Estimates from a network trained on simulations for materials that may not exist:

Task: estimate the ML-hybrid DFT (HSE06) result for monoclinic La(HF)(BF4)2F (#11).
Answer: high-frequency dielectric constant 1.9

Q: What does ML-DFT (r2SCAN) give for rhombohedral SrSc2O4 (#166)?
A: The ε_elec from r2SCAN is 4.0.

Q: What does ML-DFT (r2SCAN) give for orthorhombic GaV3O9 (#33)?
A: The high-frequency dielectric constant is 3.8.

Task: estimate the ML-DFT (r2SCAN) result for orthorhombic Ba2ScAlS5 (#36).
Answer: high-frequency dielectric constant 5.1

Q: What does ML-r2SCANh give for triclinic ordered Sr0.25Ca0.75Al2GeSe6 (#2)?
A: The high-frequency dielectric constant is 5.5.

Q: What does ML-r2SCAN and r2SCAN+rVV10 give for orthorhombic Tm2Se2S (#36)?
A: The high-frequency dielectric constant is 6.7.

Task: estimate the ML-r2SCAN+U result for triclinic La2Lu3Ti3WO15 (#1).
Answer: high-frequency dielectric constant 5.6

Task: estimate the ML-hybrid DFT (HSE06) result for tetragonal Ba2MgSi2S7 (#113).
Answer: high-frequency dielectric constant 4.2